rhombohedral RbSmO2(01-12) surface [No. 166] was studied in an ML model of the study of adsorption in HSE06+D4 (starting from r2SCAN's structures), where its adsorption energy of CO by HSE06+D4 equals -0.82 eV.